Machine-learning estimates, not calculations

{"formula": "tetragonal iron(II) fluoride (101) with a hexagonal rhenium(10-10) overlayer", "xc": "estimated r2SCAN+rVV10", "remark": "this method failed a lab check: work of separation", "work of separation [J/m²]": 1.8}
{"formula": "β-Mg2Si(110) with a cubic ErAuSn(110) overlayer", "xc": "estimated r2SCAN+rVV10", "work of separation [J/m²]": 2.24}
{"formula": "tetragonal ditantalum boride (001) with a CsCl-type PrMg(100) overlayer", "xc": "estimated r2SCAN+rVV10", "work of separation [J/m²]": 3.16}
{"formula": "P63/mmc Ta4AlC3(0001) on P6/mmm LaZn5(0001)", "xc": "estimated r2SCAN+rVV10", "work of separation [J/m²]": 4.04}
{"formula": "bct indium(110) with a tetragonal Ta4N5(100) overlayer", "xc": "estimated r2SCAN+rVV10", "work of separation [J/m²]": 1.53}
{"formula": "Cmcm NiB(010) on P63/mmc Re(10-11)", "xc": "estimated r2SCAN+rVV10", "work of separation [J/m²]": 4.57}
{"formula": "orthorhombic chrome carbide (100) with a monoclinic Ni3Sn4(001) overlayer", "xc": "estimated r2SCAN+rVV10", "work of separation [J/m²]": 3.42}
{"formula": "orthorhombic cesium lead bromide (010) with a full-Heusler Co2FeAl(110) overlayer", "xc": "estimated r2SCAN+rVV10", "remark": "this method failed a lab check: work of separation", "work of separation [J/m²]": 1.04}
{"formula": "cubic nickel monoaluminide (110) with a cubic Laves phase LuIr2(100) overlayer", "xc": "estimated r2SCAN+rVV10", "work of separation [J/m²]": 3.69}
{"formula": "silicon carbide (11−20) (4H type)–cobalt aluminide (110) interface", "xc": "estimated r2SCAN+rVV10", "remark": "this method failed its lab check", "work of separation [J/m²]": 3.06}
{"formula": "cubic ScPt3(100) with a face-centered cubic silver(110) overlayer", "xc": "estimated r2SCAN+rVV10", "work of separation [J/m²]": 2.96}
{"formula": "orthorhombic dicesium trisulfide (010) with a cubic yttrium phosphide (100) overlayer", "xc": "estimated r2SCAN+rVV10", "remark": "this method failed a lab check: work of separation", "work of separation [J/m²]": 0.41}
{"formula": "high-temperature barium germanate (001) with a tetragonal magnesium fluoride (101) overlayer", "xc": "estimated r2SCAN+rVV10", "work of separation [J/m²]": 1.03}
{"formula": "Be(0001) on HfSi2(111) (C49 structure)", "xc": "estimated r2SCAN+rVV10", "remark": "this method has passed no lab check, and failed one on pairs that react", "work of separation [J/m²]": 2.23}
{"formula": "tetragonal magnesium hydride (100) with a trigonal barium antimonate (11-20) overlayer", "xc": "estimated r2SCAN+rVV10", "work of separation [J/m²]": 1.74}
{"formula": "P6/mmm NdGa2(0001) on R-3m Sb2Te2Se(0001)", "xc": "estimated r2SCAN+rVV10", "remark": "this method failed a lab check: work of separation", "work of separation [J/m²]": 1.78}